Estimated by a model fitted to DFT

{"formula": "rutile GeO2", "case": "Nb on Ge's site next to Sb on Ge's site", "xc": "ML-predicted HSE06", "reaction energy gain for Nb_Ge(+1) + Sb_Ge(+1) → Nb_Ge–Sb_Ge(+2) [eV]": -0.29}
{"formula": "monoclinic ZrO2", "case": "Ba replacing a Zr atom paired with W on the Zr site", "xc": "ML-predicted HSE06", "complex binding energy, Ba_Zr(0) + W_Zr(+2) → Ba_Zr–W_Zr(+2) [eV]": 0.26}